Machine-learning estimates, not calculations

Within ML-predicted DFT-HSE06, F on O's site next to interstitial Be in HfO2 in Pca21 (remark: shallow levels aren't counted) is found to have a transition level below conduction band (-1/-3) of 0.65 eV. Si-vacancy-assisted migration of Si-site Hf in 4H-SiC (doubly negative) was studied in ML-predicted DFT-r2SCAN, where its migration barrier equals 3.62 eV.